Estimates, from a fitted model

# ML-estimated modulus of compression [GPa]; ML-estimated volume per atom V₀ [Å³]; ML-estimated highest Γ-point phonon frequency [cm^-1]; ML-estimated melting temperature [K]; ML-estimated H_V [HV]
PrKP2O7: 51, 14.31, 1200, 1400, 443
TlCsF4: 31.4, 19.15, 460, 850, 106
Ca5Si2.85Ge0.15: 45.9, 27.3, 300, 1500, 333
GaYbO3: 192, 11.23, 700, 2200, 1279
ZrPdBa (No. 198): 54, 27.8, 210, 1200, 265
Fe2ZnS4 (No. 227): 81, 17.82, 370, 1300, 338
PbLu3O: 99, 20.7, 340, 2000, 473
Cu2TlLaS3: 50, 21.3, 320, 1200, 202
CsBeH3: 14.9, 17.62, 1700, 760, 218
La3TeI: 46.8, 33.2, 150, 1600, 202
HfO5W: 111, 13.88, 990, 1800, 727
Ni18Co3B7: 234, 9.35, 600, 1400, 972
Sn4YbBaN7 (No. 186): 136, 14.42, 730, 1900, 1248
ZnGeSb2: 57, 28.1, 240, 770, 412
Ge0.008Al0.792Co6.32W0.88: 209, 11.56, 310, 1500, 495
Fe3P0.65S0.35: 155, 11.86, 460, 1300, 747